Estimates, from a fitted model

# ML-estimated atomic volume [Å³]
Sr0.7Ca0.3Ti2H2O6 10.59
CsH5Te 20.6
Nd2O9Te2 13.45
Cs2Ba3P4S14 27.9
CsH5C3SIN3 16.62
Ba2Ca3O15Ta4 13.57
CoP2Tm 15.67
F2Fe3O4Si 11.32
Fe2H8C2S4Cl8O7 16.63
CoGe2Ni2Pt2Zn13 14.35
B2IrNi5O10 9.29
Ga2O14Pb3Si4 (P321, No. 150) 13.23
Zr2Co0.3Ni0.7H5 8.43
O5Tb9V5 18.54
H8MgNa2O16P4 10.40
TlSc10O4I18 31.2